{"compound": "monoclinic As1 Ga1 S4", "space_group": "#14", "method": "ML-r²SCAN+rVV10 shifted to the HSE06 gap", "589 nm birefringence": 0.176}
{"compound": "In₂₇Ga₁₀Se₅₅S₈ glass (at.%)", "method": "ML-r²SCAN+rVV10", "remark": "a learned potential made the glass", "average CN": 3.5}
{"compound": "monoclinic lead tetrafluoride", "space_group": "#15", "method": "ML-r²SCAN", "vib. free energy (298 K) [meV/atom]": 1}
{"compound": "SrNb3Se6", "space_group": "P63/mcm", "method": "ML-r²SCAN", "avg. Im ε_inter for λ from 800 to 2500 nm": 0.8}
{"compound": "monoclinic Al6 Cu24 In1 Rh4 Zn2", "space_group": "#6", "method": "ML-r²SCAN", "Ranganathan–Ostoja-Starzewski anisotropy index": 1.02}
{"compound": "triclinic ordered CaCd₀.₅Zn₀.₅OSe", "space_group": "#2", "method": "ML-r²SCAN shifted to the HSE06 gap", "direct absorption coefficient at 589 nm [per μm]": 0.0}
{"compound": "orthorhombic ordered Ba₁.₅Sr₁.₅Ag₂", "space_group": "#38", "method": "ML-r²SCAN", "speed of longitudinal sound waves [km s⁻¹]": 2.68}
{"compound": "monoclinic Cr1 Mg2 Sb4 Ti1", "space_group": "#10", "method": "ML-r²SCAN", "interband contribution to ε_2 at 0.75 eV": 22.0}
{"compound": "rhombohedral Ca1 F6 Hf1", "space_group": "#148", "method": "ML-r²SCAN", "r2SCAN gap without SOC [eV]": 8.11}
{"compound": "orthorhombic Cr1 Ga2 Sn1", "space_group": "#63", "method": "ML-r²SCAN", "mean atomic volume [Å³/atom]": 18.5}
{"compound": "rhombohedral Hf1 Pd1 Si4 Zr1", "space_group": "#146", "method": "ML-r²SCAN", "reflectance at 450 nm [%]": 50.7}
{"compound": "monoclinic Al4 Ca1 Rh1 Si2", "space_group": "#8", "method": "ML-r²SCAN", "reflectivity at the dip wavelength [%]": 49.7}
{"compound": "hexagonal Hg1 I6 Re1", "space_group": "#186", "method": "ML-r²SCAN+rVV10", "lowest energy among non-FM spin configurations, referenced to FM [meV per magnetic atom]": -27}
{"compound": "monoclinic Al4 Sc2 Zr3", "space_group": "#14", "method": "ML-r²SCAN", "total DOS at the Fermi energy [per eV per atom]": 0.72}
{"compound": "monoclinic indium germanate", "space_group": "#12", "method": "ML-r²SCAN", "phonon cutoff frequency [cm^-1]": 965}
{"compound": "orthorhombic Mn1 Nb1 Si1", "space_group": "#62", "method": "ML-r²SCAN", "abs. cross section per particle volume (small sphere in water, 700–1350 nm) [μm²/μm³]": 4.05}